According to ML-r2SCAN, Al₂CaMgN₆Si₂ (P1) has a phonon contribution to the Helmholtz free energy (T = 1000 K) of -111 meV/atom. At the ML-r²SCAN+U+rVV10 level, GeMn₅O₁₂ (C2/m) shows a phonon contribution to the Helmholtz free energy (T = 1000 K) of -140 meV/atom. According to ML-r²SCAN+U, BaCo₆O₁₁ (P6₃/mmc) has a phonon contribution to the Helmholtz free energy (T = 1000 K) of -160 meV/atom. According to ML-r2SCAN, Cu3MnSe2Te2 (Cmm2) has a phonon contribution to the Helmholtz free energy (T = 1000 K) of -454 meV/atom. At the ML-r2SCAN level, BeMo₄N₁₂Y₂Zr (P2₁/c) shows a phonon contribution to the Helmholtz free energy (T = 1000 K) of -182 meV/atom. According to ML-r2SCAN, S₈Ti₅ (Pccm) has a phonon contribution to the Helmholtz free energy (T = 1000 K) of -293 meV/atom. According to ML-r²SCAN+rVV10, Li₂S (Pnma) has a phonon contribution to the Helmholtz free energy (T = 1000 K) of -256 meV/atom. At the ML-r2SCAN level, Al₂O₇SnSr₂ (Fmm2) shows a phonon contribution to the Helmholtz free energy (T = 1000 K) of -213 meV/atom. According to ML-r2SCAN, NdPaO4 (P2/c) has a phonon contribution to the Helmholtz free energy (T = 1000 K) of -250 meV/atom. At the ML-r2SCAN level, GeMoSc (Pnma) shows a phonon contribution to the Helmholtz free energy (T = 1000 K) of -341 meV/atom. At the ML-r²SCAN+rVV10 level, AlBa₂ScTe₅ (Cmc2₁) shows a phonon contribution to the Helmholtz free energy (T = 1000 K) of -501 meV/atom. At the ML-r2SCAN level, Al₄As₂CaO₁₂ (I4/m) shows a phonon contribution to the Helmholtz free energy (T = 1000 K) of -125 meV/atom. According to ML-r2SCAN, Al₂Cd₂Ge₂SSe₄Zn (I4̄2m) has a phonon contribution to the Helmholtz free energy (T = 1000 K) of -413 meV/atom. At the ML-r²SCAN+rVV10 level, Au₂OSe (Cm) shows a phonon contribution to the Helmholtz free energy (T = 1000 K) of -404 meV/atom. At the ML-r²SCAN+U level, Ca₃Ni₂O₅ (Immm) shows a phonon contribution to the Helmholtz free energy (T = 1000 K) of -227 meV/atom. According to ML-r2SCAN, Bi₂GeO₅ (C2/c) has a phonon contribution to the Helmholtz free energy (T = 1000 K) of -301 meV/atom. According to ML-r2SCAN, Ba4Sr3Fe2Ge3N5 (P-1) has a phonon contribution to the Helmholtz free energy (T = 1000 K) of -390 meV/atom. According to ML-r2SCAN, AgF₆InK (Cm) has a phonon contribution to the Helmholtz free energy (T = 1000 K) of -354 meV/atom. At the ML-r2SCAN level, Ag₂GaS₂TbTe₂ (P1̄) shows a phonon contribution to the Helmholtz free energy (T = 1000 K) of -484 meV/atom. At the ML-r2SCAN level, Ag₂Bi₂F₂Ga₂O (I4/mmm) shows a phonon contribution to the Helmholtz free energy (T = 1000 K) of -454 meV/atom. At the ML-r2SCAN level, Eu₂IrO₆Ra (Fm3̄m) shows a phonon contribution to the Helmholtz free energy (T = 1000 K) of -302 meV/atom. According to ML-r2SCAN, GeK₂O₉Si₃ (P6₃/m) has a phonon contribution to the Helmholtz free energy (T = 1000 K) of -165 meV/atom. According to ML-r2SCAN, Be₂K₂Na₄O₅ (P4₂/mnm) has a phonon contribution to the Helmholtz free energy (T = 1000 K) of -242 meV/atom. At the ML-r²SCAN+rVV10 level, As₂MgSr₂ (Cmc2₁) shows a phonon contribution to the Helmholtz free energy (T = 1000 K) of -427 meV/atom. At the ML-r²SCAN+rVV10 level, GaP₈Sc₇ (F4̄3m) shows a phonon contribution to the Helmholtz free energy (T = 1000 K) of -298 meV/atom. At the ML-r2SCAN level, Si3TeH2Se3 (P61) shows a phonon contribution to the Helmholtz free energy (T = 1000 K) of -283 meV/atom. At the ML-r²SCAN+rVV10 level, KC₄N₂H₄Cl₃ (C2/c) shows a phonon contribution to the Helmholtz free energy (T = 1000 K) of -97 meV/atom. According to ML-r2SCAN, Ge5S8 (I4/mcm) has a phonon contribution to the Helmholtz free energy (T = 1000 K) of -357 meV/atom. According to ML-r²SCAN+U, CuO₈P₂Sn (P2₁/m) has a phonon contribution to the Helmholtz free energy (T = 1000 K) of -156 meV/atom. According to ML-r2SCAN, NiSn₂Sr (Cmcm) has a phonon contribution to the Helmholtz free energy (T = 1000 K) of -473 meV/atom. At the ML-r2SCAN level, AgCuLi₄P₂ (Pbcm) shows a phonon contribution to the Helmholtz free energy (T = 1000 K) of -309 meV/atom. At the ML-r2SCAN level, F₂I₁₂Sr₇ (P6̄) shows a phonon contribution to the Helmholtz free energy (T = 1000 K) of -549 meV/atom.